La10Y2As3S4N5 [#166] | ML-r2SCAN+rVV10 | 650 nm reflectance 15.6 %
BiMg8Ni4 [I4/mmm] | ML-DFT-r2SCAN | 650 nm reflectance 56.8 %
Mn5SiAs3Pd8 [#40] | ML-DFT-r2SCAN | 650 nm reflectance 52.9 %
ZrAg4Ca2 [Pmm2] | ML-DFT-r2SCAN | 650 nm reflectance 61.9 %
CaRu2AlC [#63] | ML-DFT-r2SCAN | 650 nm reflectance 53.1 %
Y2Zn12Al5 [#166] | ML-DFT-r2SCAN | 650 nm reflectance 68.7 %
MgVCr2 [#7] | ML-DFT-r2SCAN | 650 nm reflectance 52.8 %
ZrCu4 [#74] | ML-DFT-r2SCAN | 650 nm reflectance 58.4 %
Hf2TiTaSe [#123] | ML-DFT-r2SCAN | 650 nm reflectance 55.7 %
Ca3La2Si14Pt6Rh15 [Pm] | ML-DFT-r2SCAN | 650 nm reflectance 51.3 %
LaScCu2Al2 [P3m1] | ML-DFT-r2SCAN | 650 nm reflectance 54.1 %
In2PtGa6 [C2/m] | ML-DFT-r2SCAN | 650 nm reflectance 74.6 %
Ba3ZnAl3Si2 [#189] | ML-DFT-r2SCAN | 650 nm reflectance 55.2 %
Zr6NbIr5 [#65] | ML-DFT-r2SCAN | 650 nm reflectance 61.4 %
MgNiRhSi [#216] | ML-DFT-r2SCAN | 650 nm reflectance 44.6 %
ZnW2Ca [#123] | ML-DFT-r2SCAN | 650 nm reflectance 51.5 %